Machine-learning estimates, not calculations

estimated r2SCAN gives the +1 state of Cr on interstitial sites in BN (P63/mmc) (hexagonal) a migration barrier of 0.35 eV.
surrogate HSE06 predicts that F on Sb's site next to Lu on Ga's site in GaSb-I (remark: shallow levels aren't counted) has a transition level for +2/+1 relative to the VBM of 0.18 eV.
estimated HSE06 gives an interstitial K atom and a single N atom replacing P on neighbouring sites in zinc-blende GaP a binding energy of the pair in charge state +1 of 0.03 eV.
ML-HSE06 gives the P_O-Cu_i pair in α-quartz SiO2 (P3221) a binding energy (positive if they attract) (Fermi level at the valence band's top) of -1.98 eV.
ML-predicted HSE06 predicts that substitutional S on the O sublattice next to Sc in place of one Ge atom in quartz-type GeO2 (remark: shallow levels aren't counted) has a transition level above valence band (+4/+3) of 0.53 eV.
estimated HSE06 gives a Nb_Ga substitution paired with a Zr_Ga substitution in monoclinic Ga2O3 a binding energy at E_F = the host's own trapped hole's level of -0.58 eV.
surrogate HSE06 gives Sc on Hf's site next to interstitial Cr in monoclinic HfO2 a pair binding energy for a Fermi level at the host's own trapped hole's level of 0.83 eV.
ML-HSE06 predicts that the nearest-neighbour configuration of a single B atom replacing Si and Fe at an interstitial site in zinc-blende SiGe (an ordered alloy) has a binding energy (positive if they attract) (between neutral defects) of 1.04 eV.